## Ba<sub>2</sub>OTe(001) (P4/nmm) covered by KErTe<sub>2</sub>(10-14) (R-3m)
ML-r2SCAN+rVV10 with HSE06 band edges results
remark: 4f levels left out
valence band offset E<sub>v</sub>(KErTe<sub>2</sub>) − E<sub>v</sub>(Ba<sub>2</sub>OTe): 0.57 eV

## CuZn(110) on Y-ended YB2(0001) (aluminium diboride structure)
ML-r2SCAN+rVV10 results
remark: this method failed a lab check
W<sub>sep</sub>: 2.92 J/m2

## C6H7BrO4 (P-1), (010) surface, from the bulk band edges
ML-r2SCAN results
ionization potential (IP): 6.13 eV

## Ge<sub>18</sub>In<sub>5</sub>Se<sub>77</sub> glass
ML-r2SCAN+rVV10 results
remark: a learned potential made the glass
formation energy E<sub>f</sub>: -0.14 eV atom⁻¹

## Mn3Cu6Pt2 (P2/c)
ML-r2SCAN results
average linear thermal expansion coefficient at 300 K: 13.6 ppm/K

## CsBeScO<sub>3</sub> (Cmcm), (130) slab
ML-r2SCAN results
ionization potential (IP): 4.21 eV

## Ac<sub>2</sub>OF (R-3m), (0001) slab
ML-RPBE results
E<sub>ads</sub>(N) from RPBE: -1.58 eV

## Ti3O3N2 (Cmc21), Mo on Ti's site
an ML model of the study of a defect (r2SCAN, against HSE06's band edges) results
remark: further charges may be stable
E<sub>form</sub> (mid-gap Fermi level, growth conditions favoring the defect): 0.13 eV

## junction between CdSe<sub>0.0625</sub>Te<sub>0.9375</sub> and Hg<sub>0.6875</sub>Mg<sub>0.3125</sub>Te, pseudomorphic on CdTe(110)
ML-HSE06 + spin-orbit coupling results
remark: this method failed a lab check
valence band offset E<sub>v</sub>(CdSe<sub>0.0625</sub>Te<sub>0.9375</sub>) − E<sub>v</sub>(Hg<sub>0.6875</sub>Mg<sub>0.3125</sub>Te): -0.17 eV

## Sr<sub>2</sub>Zn<sub>6</sub>C (Fm-3m)
ML-r2SCAN results
bulk resistivity at room temperature: 36.9 μΩ cm

## junction between In<sub>0.875</sub>Ga<sub>0.125</sub>As<sub>0.8125</sub>Sb<sub>0.1875</sub> and In<sub>0.25</sub>Al<sub>0.75</sub>As<sub>0.375</sub>Sb<sub>0.625</sub>, pseudomorphic on Al<sub>0.8125</sub>Ga<sub>0.1875</sub>Sb(001)
ML-HSE06 + spin-orbit coupling results
remark: this method failed a lab check
valence band offset E<sub>v</sub>(In<sub>0.875</sub>Ga<sub>0.125</sub>As<sub>0.8125</sub>Sb<sub>0.1875</sub>) − E<sub>v</sub>(In<sub>0.25</sub>Al<sub>0.75</sub>As<sub>0.375</sub>Sb<sub>0.625</sub>): 0.04 eV

## YInAl (P6<sub>3</sub>/mmc), neutral vacant Al site, in the aluminum-rich limit
ML-r2SCAN results
E<sub>f</sub>: 1.22 eV

## Ta2Ru2BiAs (Pm)
ML-r2SCAN results
ΔH<sub>f</sub>: -0.34 eV atom⁻¹

## Ba<sub>2</sub>TmTaO<sub>6</sub> (Fm-3m), Tm-on-Ba antisite
ML-DD-RSH-CAM results
remark: further charges may be stable; 4f levels left out
(0/+) thermodynamic transition level above the valence band edge: 5.56 eV

## Sr<sub>40</sub>Mg<sub>7</sub>Zn<sub>32</sub>Ru (P4/mmm)
ML-r2SCAN results
modulus of rigidity: 16.9 GPa

## Sr<sub>2</sub>La<sub>10</sub>Pb<sub>3</sub>S<sub>20</sub> (Fd-3m)
ML-r2SCAN+D4 results
Tr(κ<sub>L</sub>)/3 of the isotopically pure material at 300 K (BTE, r2SCAN functional): 1.36 W/(m K)